Output of a DFT surrogate for known or invented materials (not first-principles results):

monoclinic CuNi2As2Pt2O9 (P21) | ML-r2SCAN+U and HSE06 | electronic permittivity 5.0
tetragonal SrHo4Al4ZnO14 (P4mm) | ML-r2SCAN | electronic permittivity by r2SCAN 3.9
Sn5Te4S6 (P6222) | ML-r2SCAN | electronic permittivity by r2SCAN 9
hexagonal LuZn3P3 (P63/mmc) | ML-HSE06 | electronic permittivity 11
hexagonal MgMo2O7 (P63/mcm) | ML-r2SCANh | electronic permittivity 2.7
Mn9Fe4O24 (Cm) | ML-HSE06 | electronic permittivity 6.3
monoclinic Ba2TiO(PO4)2 (Cc) | ML-r2SCAN | electronic permittivity 3.4
monoclinic Na3Zn2AuO6 (C2/m) | ML-HSE06 | electronic permittivity 4.2
orthorhombic YMnO3 (Pnma) | ML-HSE06 | electronic permittivity 4.9
GaGeMoO6 (P42nm) | ML-r2SCAN+U and HSE06 | electronic permittivity 5.2
TbGeO3Cl (C2/m) | ML-HSE06 | electronic permittivity 3.3
RaZr2Ti2O9 (C2/m) | ML-r2SCAN | electronic permittivity by r2SCAN 4.7
monoclinic Ca2WO5 (C2/c) | ML-r2SCAN | electronic permittivity 4.2
monoclinic Pr7Al7O9F24 (C2/m) | ML-HSE06 | electronic permittivity 2.7
GeFe2O5 (P21/c) | ML-r2SCANh | electronic permittivity 4.7
tetragonal MgCa2Ti2H14 (I4/mmm) | ML-HSE06 | electronic permittivity 4.9